Estimated by a model fitted to DFT

{"formula": "rhombohedral LaAlO3 (10-14) grown on cubic InSb (110)", "xc": "ML-estimated r2SCAN+rVV10", "separation work [J m-2]": 0.71}